Learned estimates of DFT results for real and hypothetical materials (not first-principles results).

Within ML-r²SCAN, AgGaS2 (space group I-42d, no. 122) is found to have a F_vib(200 K) of 9.2 meV per atom. BaRaS2O8 (space group C2/c, no. 15) was studied in ML-r²SCAN, where its F_vib(200 K) equals 67.3 meV per atom. Within ML-r²SCAN, Ca2La6Cd5Se16 (space group P-1, no. 2) is found to have a F_vib(200 K) of -11.6 meV per atom. Within ML-r²SCAN+rVV10, BeAg6GeSeS4 (space group P-4m2, no. 115) is found to have a F_vib(200 K) of -3.3 meV per atom. Within ML-r²SCAN, Ca2AgF6 (space group P-1, no. 2) is found to have a F_vib(200 K) of 30.8 meV per atom. Within ML-r²SCAN+rVV10, Ag2InGaS4 (space group I-42m, no. 121) is found to have a F_vib(200 K) of 4.8 meV per atom. Within ML-r²SCAN+U, MnSbO4 (space group I4_1md, no. 109) is found to have a F_vib(200 K) of 65.4 meV per atom. Within ML-r²SCAN, MgLaRhAl (space group F-43m, no. 216) is found to have a F_vib(200 K) of 0.3 meV per atom. Sr3Be2BP7 (space group P1) was studied in ML-r²SCAN+rVV10, where its F_vib(200 K) equals 38.4 meV per atom. Within ML-r²SCAN, AgTcO4 (space group I4_1/amd, no. 141) is found to have a F_vib(200 K) of 40.8 meV per atom. K4OCl2 (space group I4/mmm, no. 139) was studied in ML-r²SCAN+rVV10, where its F_vib(200 K) equals -10.0 meV per atom. AgMg6AlSn8(BO3)16 (space group R-3, no. 148) was studied in ML-r²SCAN, where its F_vib(200 K) equals 96.1 meV per atom. Cu2AgGeF7 (space group Cmcm, no. 63) was studied in ML-r²SCAN, where its F_vib(200 K) equals 22.5 meV per atom. Y2Ta3Al2Co14 (space group R-3, no. 148) was studied in ML-r²SCAN, where its F_vib(200 K) equals 14.4 meV per atom. TlLa2SbO6 (space group P2_1/c, no. 14) was studied in ML-r²SCAN, where its F_vib(200 K) equals 33.6 meV per atom. Within ML-r²SCAN, CeGd3In8Ni3Rh (space group Cmcm, no. 63) is found to have a F_vib(200 K) of -12.0 meV per atom. CuGa3O6 (space group Ia-3) was studied in ML-r²SCAN, where its F_vib(200 K) equals 62.9 meV per atom. Ba12TiGe2O18 (space group P222, no. 16) was studied in ML-r²SCAN, where its F_vib(200 K) equals 25.1 meV per atom. Within ML-r²SCAN+rVV10, Cs7SbTe2 (space group Immm, no. 71) is found to have a F_vib(200 K) of -46.0 meV per atom. Within ML-r²SCAN+U, Y8ZnNi3F32 (space group C2/m, no. 12) is found to have a F_vib(200 K) of 37.1 meV per atom. Within ML-r²SCAN, Au3Si (space group Pnma, no. 62) is found to have a F_vib(200 K) of -19.9 meV per atom. Within ML-r²SCAN+rVV10, InS3 (space group P-3c1) is found to have a F_vib(200 K) of 16.2 meV per atom. Within ML-r²SCAN+rVV10, ZrZnAs2OF14 (space group C222_1, no. 20) is found to have a F_vib(200 K) of 47.4 meV per atom. Sr4Cu2WMoS12 (space group P4/m, no. 83) was studied in ML-r²SCAN, where its F_vib(200 K) equals 11.2 meV per atom. Cs2CdV2O7 (space group P21/c) was studied in ML-r²SCAN, where its F_vib(200 K) equals 37.5 meV per atom. ScRh5Ga4 (space group I4/m, no. 87) was studied in ML-r²SCAN, where its F_vib(200 K) equals 10.8 meV per atom. Ag2GaAlO4 (space group C2/c, no. 15) was studied in ML-r²SCAN, where its F_vib(200 K) equals 53.8 meV per atom. Within ML-r²SCAN+rVV10, SrSn7As8P8 (space group Pmc21) is found to have a F_vib(200 K) of 6.6 meV per atom. Within ML-r²SCAN+rVV10, Sr2GeSe2S2 (space group Ama2, no. 40) is found to have a F_vib(200 K) of 3.1 meV per atom. Within ML-r²SCAN+rVV10, Ca3Tl2P4 (space group Pnnm, no. 58) is found to have a F_vib(200 K) of 6.3 meV per atom. Ba6TeSe2S3 (space group Cmce, no. 64) was studied in ML-r²SCAN+rVV10, where its F_vib(200 K) equals -15.1 meV per atom.